Formula & Symmetry & Theory & rms band velocity at the Fermi level [×10⁵ m/s] \\
\hline
tetragonal Li-Bi-Ir-Rh compound LiBi4IrRh5 & I4/mmm, #139 & ML-DFT-r2SCAN & 3.60 \\
CuFr4As2 & R-3m & ML-DFT-r2SCAN & 2.60 \\
orthorhombic cesium palladium hydride (CsPdH2) & Amm2, #38 & ML-DFT-r2SCAN & 6.78 \\
monoclinic magnesium scandium sulfide (Mg3Sc4S8) & C2/m, #12 & ML-DFT-r2SCAN & 5.53 \\